Compound & Symmetry & Functional & Result \\
\hline
Zn$_3$Ag$_2$Pd$_{15}$ & Cm & ML-r²SCAN, quasi-harmonic to first order & r²SCAN orientation-averaged coefficient of linear thermal expansion at 300 K 13 10⁻⁶/K \\
CaMgZn10Co12Ge3 & Pnma & ML-r²SCAN, quasi-harmonic to first order & r²SCAN orientation-averaged coefficient of linear thermal expansion at 300 K 14 10⁻⁶/K \\
Sn4AgB2 & Cmcm & ML-r²SCAN, quasi-harmonic to first order & r²SCAN orientation-averaged coefficient of linear thermal expansion at 300 K 13 10⁻⁶/K \\
Mg$_4$TiSb$_3$N & P2/m & ML-r2SCAN & average linear thermal expansivity at T = 300 K 15 10⁻⁶/K \\
La$_5$Ir$_3$ & P6$_3$/mcm & ML-r2SCAN & average linear thermal expansivity at T = 300 K 11 10⁻⁶/K \\
corundum-type Mg$_4$Nb$_2$O$_9$ & - & ML-r²SCAN, quasi-harmonic to first order & r²SCAN orientation-averaged coefficient of linear thermal expansion at 300 K 9 10⁻⁶/K \\
CsOsO3N & Pnma & ML-r2SCAN & average linear thermal expansivity at T = 300 K 26 10⁻⁶/K \\
Th$_6$PtC$_4$ & Cmcm & ML-r2SCAN & average linear thermal expansivity at T = 300 K 8 10⁻⁶/K \\